crystal & symmetry & method & predicted electronic band gap [eV] \\
\hline
CsKCeO3 & Cmcm & ML-HSE & 4.1 \\
tetragonal KLiS & I4/mmm, no. 139 & ML-HSE & 4.1 \\
orthorhombic Sc$_{2}$CuSbS$_{4}$ & Amm2, no. 38 & ML-HSE & 0.6 \\
trigonal K$_{2}$CaO$_{2}$ & P-3m1, no. 164 & ML-HSE & 3.6 \\
Ra2LaTaO6 & C2/m & ML-HSE & 5.0 \\
triclinic Ca$_{6}$Co$_{3}$CrO$_{12}$ & P1, no. 1 & ML-HSE & 2.9 \\
tetragonal MgTa$_{2}$N$_{4}$ & P4$_{1}$22, no. 91 & ML-GW (G0W0@r2SCAN) & 2.0 \\
Ca2MgCdAs2Se & Cm & ML-G0W0 with spin-orbit coupling & 2.2 \\
orthorhombic Hg$_{6}$TeSeO$_{4}$ & Imm2, no. 44 & ML-HSE & 0.0 \\
FeLi3TeSe & R3m & ML-HSE06+D3 & 1.5 \\
trigonal Ra$_{3}$CaSe$_{3}$O$_{11}$ & P-3, no. 147 & ML-HSE & 5.7 \\
Pb3O2Br2 & Pnma & ML-GW (G0W0@r2SCAN) & 3.9 \\